rhombohedral Cu2ZrBr6 (R-3) by ML-r2SCAN+rVV10 -> electron effective mass 1.70 m_e
tetragonal Sr4GeCl10 (I4/m) by ML-r2SCAN+rVV10 -> electron effective mass 1.50 m_e
orthorhombic BaCaMgBi2 (Cmc2_1) by ML-r2SCAN+rVV10 -> electron effective mass 0.31 m_e
orthorhombic Ba4SbCrSn4O15 (Cmmm) by ML-r2SCAN+U -> electron effective mass 0.33 m_e
cubic Rb4NaNp3O12 (Im-3m) by ML-r²SCAN -> electron effective mass 4.0 m_e
SmInO3 (P21/m) by ML-r2SCAN+rVV10 -> electron effective mass 0.41 m_e
orthorhombic K5Rb2Na2GdF12 (Pmc2_1) by ML-r²SCAN -> electron effective mass 0.72 m_e
rhombohedral Y(CO3)(OH) (R3c) by ML-r²SCAN -> electron effective mass 2.68 m_e
triclinic Ba3Ga2O5F2 (P-1) by ML-r²SCAN -> electron effective mass 0.46 m_e
tetragonal ZnFeSn4Te2O12 (P4/nmm) by ML-r2SCAN+U, without spin-orbit coupling, over all directions -> electron effective mass 0.62 m_e
trigonal Cd2MnBr6 (P-31m) by ML-r2SCAN+U+rVV10 -> electron effective mass 0.34 m_e
CsCaIH2 (P4mm) by ML-r2SCAN+rVV10 -> electron effective mass 0.57 m_e
orthorhombic K2Ta4O11 (Fmmm) by ML-r²SCAN -> electron effective mass 1.12 m_e
orthorhombic Ba3AgF7 (Cmcm) by ML-r²SCAN -> electron effective mass 0.66 m_e
GaGeNOF (P2/m) by ML-r²SCAN -> electron effective mass 0.41 m_e
trigonal Ba3Sr2Ta4O15 (P-3m1) by ML-r²SCAN -> electron effective mass 0.98 m_e
cubic Dy4InGa3O12 (Ia-3) by ML-r²SCAN -> electron effective mass 0.39 m_e
orthorhombic Ga2HfO5 (Pnnm) by ML-r²SCAN -> electron effective mass 0.38 m_e
monoclinic NaTlCoCl4 (P2_1/m) by ML-r2SCAN+U+rVV10 -> electron effective mass 24.6 m_e
CaCuO2I (Cmcm) by ML-r²SCAN -> electron effective mass 1.36 m_e
hexagonal Zn2SF2 (P6_3/mmc) by ML-r²SCAN -> electron effective mass 0.32 m_e
monoclinic Ba2ZnSbN (P2_1/m) by ML-HSE06 with spin-orbit coupling where it matters, over all directions -> electron effective mass 0.69 m_e
monoclinic Sr2CeNpP4 (P2_1/c) by ML-r2SCAN+rVV10 -> electron effective mass 13.3 m_e
triclinic Li14Cu7B3As4P6 (P1), carriers: electrons by ML-HSE06 with spin-orbit coupling where it matters, over all directions -> electron effective mass 0.43 m_e